Properties predicted by machine learning for materials that may not exist (not calculations)

BaCr2SnS5 in P21/c | ML-r2SCAN | valence-band hole effective mass: 4.0 m0
ZrAgYS₄ in Imma | ML-r2SCAN | valence-band hole effective mass: 0.68 m0
HfCa₂O₄ in I4/mmm | ML-r2SCAN | valence-band hole effective mass: 1.40 m0
Rb₅SbO in Immm | ML-r2SCAN+rVV10 | valence-band hole effective mass: 1.26 m0
MoAl₂ScO₆ in Pmm2 | ML-r2SCAN+U | valence-band hole effective mass: 6.5 m0
SnPd₃O₈ in P4/mbm | ML-r2SCAN | valence-band hole effective mass: 3.2 m0
K3Rb2Br5 in Immm | ML-r2SCAN+rVV10 | valence-band hole effective mass: 3.12 m0
Pt₂AgRb₃O₆ in P1 | ML-r2SCAN | valence-band hole effective mass: 4.8 m0
TcH₃C₂O₂Cl₂ in P-1 | ML-r2SCAN+rVV10 | valence-band hole effective mass: 13.3 m0
BaAcO2Br in I4mm | ML-r2SCAN | valence-band hole effective mass: 2.21 m0
HfAg₂O₃ in C2/c | ML-r2SCAN | valence-band hole effective mass: 2.60 m0
CdSrRb₂Sb₂ in P-4m2 | ML-r2SCAN+rVV10 | valence-band hole effective mass: 1.00 m0
Ag₂CeTl₂Se₄ in C2/m | ML-HSE06 with spin-orbit coupling where it matters, averaged at 300 K, over all directions | HSE06 mean hole effective mass mh*: 0.96 m0
C₁₆H₁₅NO₂S in P-1 | ML-r2SCAN | valence-band hole effective mass: 10.3 m0
UGd₂Li₆N₆ in P-31m | ML-r2SCAN | valence-band hole effective mass: 1.21 m0
Cs₂HfO₄ in Cmcm | ML-r2SCAN | valence-band hole effective mass: 5.7 m0
BiAsSe₃ in P2₁/c | ML-HSE06 with spin-orbit coupling where it matters, averaged at 300 K, over all directions | HSE06 mean hole effective mass mh*: 0.84 m0
C₄H₄N₄Cl₂ in P2₁/c | ML-r2SCAN+rVV10 | valence-band hole effective mass: 5.2 m0
GaCdAsSe in P3m1 | ML-r2SCAN | valence-band hole effective mass: 0.48 m0
ordered Mg₀.₇₅Zn₀.₂₅Te in P-4m2 | ML-r2SCAN+rVV10 | valence-band hole effective mass: 0.87 m0
BiCu₂K₄As in Amm2 | ML-r2SCAN+rVV10 | valence-band hole effective mass: 2.17 m0
SnCaK₂Cl₆ in R3 | ML-r2SCAN+rVV10 | valence-band hole effective mass: 4.2 m0
LaNa₂SbS₄ in C2 | ML-r2SCAN+rVV10 | valence-band hole effective mass: 0.67 m0
BaSnAl₂O₆ in R-3 | ML-r2SCAN | valence-band hole effective mass: 2.89 m0